## Cu2ZnGeTeS3 (space group Cm), Cu-site Os (OsCu)
an ML model of the study of a defect (r2SCAN, against HSE06's band edges) results
remark: further charges may be stable
defect's formation energy in mid-gap, under the growth that favours it: 3.25 eV

## Mg2Sn2AsP3 (space group C2), Pt on Sn's site
an ML model of the study of a defect (r2SCAN+rVV10, against HSE06's band edges) results
remark: further charges may be stable
defect's formation energy in mid-gap, under the growth that favours it: 3.37 eV

## Zn3Mo2O9 (space group P21/m), O-site C (CO), in the growth regime where the defect forms most readily
ML-r2SCAN with HSE06 band edges results
remark: further charges may be stable
formation energy with Fermi level in mid gap: 4.86 eV

## CuCaO2 (space group I41/amd), O vacancy, in the growth that favours it most
ML-r2SCAN with HSE06 band edges results
remark: further charges may be stable
formation energy with Fermi level in mid gap: 1.56 eV

## stillwellite-type PrSiBO5 (space group P31), B-site Cr (CrB), in the growth regime where the defect forms most readily
ML-r2SCAN with HSE06 band edges results
remark: further charges may be stable
formation energy with Fermi level in mid gap: 0.86 eV

## CuInSeS (space group Cc), In-site Ti (TiIn), in the growth regime where the defect forms most readily
ML-r2SCAN with HSE06 band edges results
remark: further charges may be stable
formation energy with Fermi level in mid gap: 0.81 eV

## Se (space group P3121), P on Se's site, in the growth that favours it most
ML-r2SCAN+rVV10 with HSE06 band edges results
remark: further charges may be stable
formation energy with Fermi level in mid gap: 0.77 eV

## BaYCuTe3 (space group Cmcm), Ba on Y's site, in the growth that favours it most
ML-r2SCAN+rVV10 with HSE06 band edges results
remark: further charges may be stable
formation energy with Fermi level in mid gap: 0.88 eV

## CuZnGaSe3 (space group Cm), H interstitial (H_i), in the growth regime where the defect forms most readily
ML-r2SCAN with HSE06 band edges results
remark: further charges may be stable
formation energy with Fermi level in mid gap: 1.80 eV

## In2O(PO4) (space group P-1), H interstitial (H_i), in the growth regime where the defect forms most readily
ML-r2SCAN with HSE06 band edges results
remark: further charges may be stable
formation energy with Fermi level in mid gap: 0.59 eV

## As2Te3 (space group C2/m), O on As's site, in the growth that favours it most
ML-r2SCAN+rVV10 with HSE06 band edges results
remark: further charges may be stable
formation energy with Fermi level in mid gap: 1.18 eV

## Sr2TiO4 (space group I4/mmm), Cl interstitial (Cl_i)
an ML model of the study of a defect (r2SCAN, against HSE06's band edges) results
remark: further charges may be stable
defect's formation energy in mid-gap, under the growth that favours it: 4.24 eV